Machine-learning estimates (not calculations)

ML-r2SCAN+rVV10 with HSE06 band edges run on I-4 InPS4(100) with a Fm-3m KF(100) overlayer finished: valence offset (film less substrate) = -0.42 eV
ML-r2SCAN+rVV10 run on GdScTe3 (R3m), neutral Te vacancy, Te-rich finished: defect formation energy = 3.26 eV
ML-r2SCAN+U run on MnInGaB2PdO10 (R-3), at 300 K finished: isotopically pure lattice thermal conductivity = 15.7 W/(m K)
ML-r2SCAN with HSE06's shift run on glassy Hf30.4Al11.2O19.8N38.5 (remark: a learned potential made the glass; this method failed a lab check) finished: estimated Tauc gap = 3.18 eV
ML-r2SCAN, quasi-harmonic to first order run on NiPdO (Pnma) finished: mean linear thermal expansion at 300 K by r2SCAN = 10.1 10⁻⁶/K
ML-DFT-r2SCAN run on Y6Ga2Bi (Immm) finished: estimated band gap = 0.00 eV
ML-r2SCAN+U run on W3MnLi4O12 (P1) finished: shear modulus = 62 GPa
ML-r2SCAN+D3 run on amorphous Sb33Ge11S56 (remark: a learned potential made the glass) finished: estimated gap without tail states = 1.82 eV
ML-r2SCAN with hybrid band edges run on amorphous Ti0.9Hf0.1O2 on GaN (remark: a learned potential made the glass; this method failed a lab check) finished: electron barrier = 0.65 eV
ML-r2SCAN+rVV10 with HSE06 band edges run on I-42d AgAlTe2(101) with a Pnma GeSe(100) overlayer finished: valence offset (film less substrate) = 0.31 eV
ML-r2SCAN+rVV10 run on I4/m Ti5Se4(100)/I-42d CuInSe2(110) interface (remark: this method failed a lab check) finished: work of separation = 0.50 J/m²
ML-r2SCAN+rVV10 with HSE06 band edges run on Fm-3m HoTe(100)/F-43m SiGe(110) Schottky contact (remark: this method failed a lab check; 4f levels left out) finished: electron barrier = 0.92 eV
ML-r2SCAN+rVV10 run on Rh2CuTlS4 (P2/m) finished: bulk modulus = 89 GPa
ML-DFT-r2SCAN run on Sn4LaSr (Imma) finished: plasma frequency = 3.49 eV
ML-r2SCAN+D3 run on glassy Se-As-Ge (30 at.% As and 7 at.% Ge, balance Se) (remark: a learned potential made the glass) finished: estimated gap without tail states = 1.75 eV
ML-DD-RSH-CAM run on ScAl3C3 (P63/mmc), Zn on Sc's site (remark: further charges may be stable) finished: transition level above valence band (0/-1) = 0.00 eV